Neural-network predictions for known or invented materials (not calculations).

When C6H16Cl4N4Pt (P21/c, No. 14) is calculated with ML-r²SCAN+rVV10, the calculated density is 2.5 g cm⁻³.

When Zr2Sc2Ru5Pt (P4mm, No. 99) is calculated with ML-r2SCAN, the calculated density is 10 g cm⁻³.

We ran ML-r²SCAN+U on CuOsO3 (R-3c, No. 167) and found that its calculated density is 9 g cm⁻³.

When MgIn2Ga9 (P4/mmm) is calculated with ML-r2SCAN, the calculated density is 6.3 g cm⁻³.